These calculated values have been blurred a little, so none is exact

{"compound": "diamond", "system": "Ge on the C sublattice with one Be atom in place of a host C atom as its nearest neighbour", "method": "approximate HSE06", "0/-1 level, VBM-referenced [eV]": 3.09}
{"compound": "4H-SiC", "system": "1NN complex of the S-on-C substitution with the S_C substitutional defect", "method": "approximate HSE06", "+2/+1 ionization level above the VBM [eV]": 2.81}
{"compound": "α-Al2O3", "system": "Si substituting for Al paired with interstitial O", "method": "approximate HSE06", "transition level above valence band (-1/-3) [eV]": 7.2}
{"compound": "monoclinic HfO2", "system": "substitutional Ca on the Hf site and the La_Hf substitutional defect side by side", "method": "approximate HSE06", "remark": "the host may rearrange around Ca_Hf–La_Hf(-1)", "transition level above valence band (-1/-3) [eV]": 2.04}
{"compound": "wurtzite GaN", "system": "Ga_i defect and Fe occupying one Ga site side by side", "method": "approximate HSE06", "remark": "Fe_Ga–Ga_i(+3) has rearranged away from the named sites; Fe_Ga–Ga_i(+2) has rearranged away from the named sites", "transition level above valence band (+3/+2) [eV]": -0.38}
{"compound": "monoclinic ZrO2", "space_group": "P21/c", "system": "N on O's site", "method": "approximate HSE06", "+2/-1 level relative to the VBM [eV]": 2.13}
{"compound": "HfZrO4", "space_group": "Pc", "system": "N_O substitution paired with a Ti atom occupying a Hf site, an ordered alloy", "method": "approximate HSE06", "ε(+3/+1) above the valence band maximum [eV]": 2.4}